Surrogate-model predictions

[ML-predicted r2SCAN+rVV10] Ba2ZnBi2(110) on CuRhO2(10-14): work of separation = 1.9 J m-2
[ML-predicted r2SCAN+rVV10] Ibam SiSe2(010) on I-42d MgSiAs2(101): work of separation = 0.3 J m-2